formula	symmetry	functional	ε″ (interband, 1 eV)
Sr10Hf4O3	I4/mmm, no. 139	ML-r2SCAN+rVV10	18.2
Y2Ir4InGe3	P-4m2	ML-r²SCAN	27.7
Mg4Zr3Fe4SiRu4	P-4m2	ML-r²SCAN	37.3
Pr7Hg3	P31m, no. 157	ML-r²SCAN	42.0
NbMo2	Cmmm, no. 65	ML-r²SCAN	36.5
Ba2Ga3Al4Sn	P-4m2, no. 115	ML-r²SCAN	21.4
Sr2CuGeAu4	Cmcm	ML-r²SCAN	30.5
Dy2Zn2Sb	P4/mbm	ML-r²SCAN	28.9
MgCo4Al11	P2/m, no. 10	ML-r²SCAN	25.4
La4PI3	Cmmm, no. 65	ML-r2SCAN+rVV10	15.4
YRhGeAu	Pmmm, no. 47	ML-r²SCAN	27.2
ThMgC	P4/nmm	ML-r²SCAN	22.2
Ba2LaB18	P4/mmm, no. 123	ML-r²SCAN	1.66
W2NiIn	P4/mmm, no. 123	ML-r²SCAN	31.9
Pt2Au	Pnma, no. 62	ML-r²SCAN	57
CoCuZnGa	F-43m, no. 216	ML-r²SCAN	19.7